Surrogate-model predictions

## monoclinic HfO2 (space group P21/c), interstitial Ni beside Ca at a Hf site
estimated HSE06 results
remark: shallow levels aren't counted
transition level above valence band (0/-1): 2.77 eV